Surrogate-model predictions

α-quartz SiO2 in P3221, Mg on Si's site next to interstitial Na by estimated DFT-HSE06 (remark: shallow levels aren't counted) -> (+1/+2) thermodynamic transition level above the valence band edge 0.28 eV
α-Al<sub>2</sub>O<sub>3</sub>, Cu<sub>i</sub>-Ta<sub>Al</sub> pair by ML-predicted DFT-HSE06 (remark: shallow levels aren't counted) -> (+4/+5) thermodynamic transition level above the valence band edge 0.12 eV
4H-SiC in P6<sub>3</sub>mc, N<sub>i</sub>-Pt<sub>Si</sub> pair by ML-estimated DFT-HSE06 (remark: shallow levels aren't counted) -> (-2/-1) thermodynamic transition level above the valence band edge 2.52 eV
β-Si<sub>3</sub>N<sub>4</sub>, Zn<sub>Si</sub>-Sc<sub>Si</sub> pair by surrogate DFT-HSE06 (remark: shallow levels aren't counted) -> (-2/-1) thermodynamic transition level above the valence band edge 1.37 eV
monoclinic HfO<sub>2</sub>, Te<sub>O</sub>-N<sub>O</sub> pair by surrogate DFT-HSE06 (remark: shallow levels aren't counted) -> (-1/+1) thermodynamic transition level above the valence band edge 2.82 eV
AlN, C<sub>i</sub>-S<sub>N</sub> pair by estimated DFT-HSE06 (remark: shallow levels aren't counted) -> (+1/+2) thermodynamic transition level above the valence band edge 1.6 eV
monoclinic ZrO<sub>2</sub>, Co<sub>i</sub>-N<sub>O</sub> pair by estimated DFT-HSE06 (remark: shallow levels aren't counted) -> (+1/+2) thermodynamic transition level above the valence band edge 1.79 eV
alpha-quartz GeO<sub>2</sub> in P3<sub>1</sub>21, Li<sub>Ge</sub>-Ca<sub>Ge</sub> pair by estimated DFT-HSE06 (remark: shallow levels aren't counted) -> (-4/-3) thermodynamic transition level above the valence band edge 4.57 eV
InGaZnO<sub>4</sub> in P2/m, F<sub>i</sub>-Ti<sub>Zn</sub> pair, alloy with ordered site occupancy by ML-predicted DFT-HSE06 (remark: shallow levels aren't counted) -> (+1/+2) thermodynamic transition level above the valence band edge 0.16 eV
rutile SnO<sub>2</sub> in P4<sub>2</sub>/mnm, Va<sub>O</sub>-C<sub>O</sub> pair by ML-estimated DFT-HSE06 (remark: shallow levels aren't counted) -> (+6/+8) thermodynamic transition level above the valence band edge 0.34 eV
bixbyite Y<sub>2</sub>O<sub>3</sub>, Cl<sub>i</sub>-F<sub>O</sub> pair by ML-predicted DFT-HSE06 (remark: shallow levels aren't counted) -> (-2/0) thermodynamic transition level above the valence band edge 5.32 eV
rutile TiO<sub>2</sub> in P4<sub>2</sub>/mnm, Si<sub>Ti</sub>-Ge<sub>Ti</sub> pair by surrogate DFT-HSE06 (remark: shallow levels aren't counted) -> (0/+1) thermodynamic transition level above the valence band edge 0.36 eV